Task: estimate the ML-r²SCAN+U result for BiMnO6SbSr (Pc, #7).
Answer: electron density-of-states effective mass 1.74 m_e

Task: estimate the ML-r²SCAN+rVV10 result for F4GaH (C2/c, #15).
Answer: electron density-of-states effective mass 0.56 m_e

Q: What does ML-r²SCAN+U give for F6Mg2Ni (P4_2/mnm, #136)?
A: The electron density-of-states effective mass is 25.4 m_e.

Task: estimate the ML-HSE06 result for V3Br4 (C2/m).
Answer: electron density-of-states effective mass 3.1 m_e

Q: What does ML-r²SCAN+rVV10 give for Sr2InSe4 (P-1)?
A: The electron density-of-states effective mass is 1.54 m_e.

Q: What does ML-r²SCAN+rVV10 give for mercury gallium telluride (I-4, #82)?
A: The electron density-of-states effective mass is 0.150 m_e.

Task: estimate the ML-r2SCAN result for AlCa3P3 (P2_1/c, #14).
Answer: electron density-of-states effective mass 1.21 m_e

Q: What does ML-r²SCAN+rVV10 give for NaIBr4 (C2/c)?
A: The electron density-of-states effective mass is 5.2 m_e.

Task: estimate the ML-r2SCAN result for Cs2PbCr2O8 (R-3m).
Answer: electron density-of-states effective mass 6.3 m_e

Task: estimate the ML-r²SCAN+rVV10 result for C18H16 (P21/c).
Answer: electron density-of-states effective mass 4.9 m_e

Task: estimate the ML-r²SCAN+rVV10 result for HC4N3 (Ima2, #46).
Answer: electron density-of-states effective mass 7.0 m_e

Q: What does ML-r2SCAN give for O7Pb2Rb2Ti2 (P-3m1, #164)?
A: The electron density-of-states effective mass is 1.24 m_e.

Q: What does ML-r2SCAN give for MgSrSe2 (Cm)?
A: The electron density-of-states effective mass is 0.47 m_e.

Task: estimate the ML-r2SCAN result for Ag3F19Ge4 (P321, #150).
Answer: electron density-of-states effective mass 0.58 m_e

Q: What does ML-r²SCAN+U give for BaF7TiV (P2_1/c, #14)?
A: The electron density-of-states effective mass is 18.6 m_e.

Q: What does ML-r2SCAN give for Na2Ag2HfS4 (C2/m)?
A: The electron density-of-states effective mass is 0.97 m_e.

Task: estimate the ML-r2SCAN result for Co2Rb2S3 (R-3m, #166).
Answer: electron density-of-states effective mass 5.9 m_e

Q: What does ML-r²SCAN+rVV10 give for AgAlSi2As4 (I-4)?
A: The electron density-of-states effective mass is 0.47 m_e.

Q: What does ML-r²SCAN+rVV10 give for CsRbSeS (P3m1)?
A: The electron density-of-states effective mass is 0.65 m_e.

Q: What does ML-r2SCAN give for AmCsF6 (R-3, #148)?
A: The electron density-of-states effective mass is 26.1 m_e.

Q: What does ML-r²SCAN+rVV10 give for Fr3InO3 (P2_1/c, #14)?
A: The electron density-of-states effective mass is 0.32 m_e.

Task: estimate the ML-r²SCAN+rVV10 result for KYS4 (P4/nbm).
Answer: electron density-of-states effective mass 2.28 m_e

Task: estimate the ML-r2SCAN result for HMgNO4 (R-3, #148).
Answer: electron density-of-states effective mass 12.2 m_e

Q: What does ML-r2SCAN give for Fe2Sn2W3S11 (Pna21)?
A: The electron density-of-states effective mass is 4.4 m_e.